Compound, Space group, System, Functional, Remark, (+/0) level relative to the valence band maximum [eV]
Be5CaP4, "P21/c, monoclinic", calcium vacancy, ML-HSE06, further charges may be stable, 0.0